Machine-learning estimates for known or invented materials (not first-principles results).

Crystal & Space group & Method & Unscreened plasma energy of free electrons [eV] \\
\hline
orthorhombic InPt3Zn2 & Cmcm, No. 63 & ML-r²SCAN & 6.6 \\